Estimates for ideal, clean interfaces

P63/mmc Ti2AlN(0001) on I4/mmm Na3PaF8(110); surrogate r2SCAN+rVV10 (remark: this method failed a lab check: work of separation); ideal work of separation: 1.39 J/m²